A neutral Al vacancy in LaAl2Os2 (P-3m1) (Al-rich) was studied in ML-r²SCAN, where its formation enthalpy equals 2.96 eV. Within ML-r2SCAN+rVV10, Au(001) on NaF(110) (remark: this method failed a lab check) is found to have an interface separation energy of 0.53 J/m^2. the monoclinic Rh₂AlS₄(201) surface (C2/m, No. 12) was studied in ML-r2SCAN+rVV10, where its surface energy per unit area equals 0.89 J/m^2. Within ML-r2SCAN+rVV10 with HSE06 band edges, the Pm-3m MgAu(111)/F-43m BeS(110) contact (remark: this method failed a lab check) is found to have an n-type Schottky barrier of 1.51 eV.